| compound | space group | method | refractive index extrapolated to infinite wavelength |
|---|---|---|---|
| CsEuTaSe4 | P21 | ML-r2SCAN+rVV10 shifted to the HSE06 gap | 2.30 |
| Tl₂CePuSe₄ | #10 | ML-r2SCAN+rVV10 shifted to the HSE06 gap | 2.53 |
| CuGaS2 | Cc | ML-r2SCAN shifted to the HSE06 gap | 2.58 |
| Sr₄As₂O | #139 | ML-r2SCAN+rVV10 shifted to the HSE06 gap | 2.58 |
| SrCd₂Cl₆ | #60 | ML-r2SCAN+rVV10 shifted to the HSE06 gap | 1.80 |
| Ba3ZnAs4P4 | C2221 | ML-r2SCAN shifted to the HSE06 gap | 3.29 |
| Cs₄UO₂(PO₄)₂ | #38 | ML-r2SCAN shifted to the HSE06 gap | 1.65 |
| Cs₅LuO₄ | #4 | ML-r2SCAN shifted to the HSE06 gap | 1.80 |
| CuNiZr2O6 | C2/c | ML-r2SCAN+U shifted to the HSE06 gap | 2.10 |
| Cs₂CrCN₄ | #1 | ML-r2SCAN shifted to the HSE06 gap | 2.13 |
| HfF₄ | #139 | ML-r2SCAN+rVV10 shifted to the HSE06 gap | 1.562 |
| NaLiSbCl₆ | #163 | ML-r2SCAN+rVV10 shifted to the HSE06 gap | 1.96 |
| Mg₂ScUO₆ | #14 | ML-r2SCAN+U shifted to the HSE06 gap | 1.97 |
| Cs₂AgPuBr₆ | #164 | ML-r2SCAN+rVV10 shifted to the HSE06 gap | 1.77 |
| Y₃Ga₅TiO₁₄ | #150 | ML-r2SCAN shifted to the HSE06 gap | 1.91 |
| CaB₂CoO₆ | #148 | ML-r2SCAN shifted to the HSE06 gap | 2.26 |